Estimated by a model fitted to DFT

At the ML-HSE06 level, F at a site normally held by O and Na on the Hf sublattice on neighbouring sites in ferroelectric orthorhombic HfO2 (remark: shallow levels aren't counted) shows an energy of the +1/0 transition above the valence band top of 0.78 eV.